Rough figures, taken from calculations and perturbed at random.

Based on approximate r2SCAN+rVV10 with HSE06 band edges, the electron barrier from the lower sheet into the upper for MoₓW₁₋ₓS₂ (x = 0.75)/WTe₂ bilayer is estimated at -0.93 eV.
The approximate r2SCAN+rVV10 with HSE06 band edges result for the electron barrier from the lower sheet into the upper of LaOCl on CaI2 is about -0.2 eV.
For SnS/WSi₂N₄ bilayer, approximate r2SCAN+rVV10 with HSE06 band edges gives the electron barrier from the lower sheet into the upper as about 0.2 eV.
What does approximate r2SCAN+rVV10 with HSE06 band edges give for the electron barrier from the lower sheet into the upper of BN/HfS₂ bilayer? about 4.08 eV.
Entry for ZrSe3 on GaS: approximate r2SCAN+rVV10 with HSE06 band edges electron barrier from the lower sheet into the upper = about -1.3 eV.
Within the approximate r2SCAN+rVV10 with HSE06 band edges approximation, the electron barrier from the lower sheet into the upper for ScOBr on WS2 takes the value 0.3 eV.
At the approximate r2SCAN+rVV10 with HSE06 band edges level, the electron barrier from the lower sheet into the upper for WTeSe/WTe₂ bilayer is about -0.30 eV.
For WSeS/MoₓW₁₋ₓS₂ (x = 0.5) bilayer, we find the approximate r2SCAN+rVV10 with HSE06 band edges electron barrier from the lower sheet into the upper to be 0.23 eV.
The approximate r2SCAN+rVV10 with HSE06 band edges result for the electron barrier from the lower sheet into the upper of LaOI/HfNCl bilayer is about 2.2 eV.
Turning to CaI₂/SnSe₂ bilayer, the approximate r2SCAN+rVV10 with HSE06 band edges electron barrier from the lower sheet into the upper amounts to 2.23 eV.
Modelling WTeS/HgI₂ bilayer with approximate r2SCAN+rVV10 with HSE06 band edges, one finds that the electron barrier from the lower sheet into the upper is about 0.0 eV.
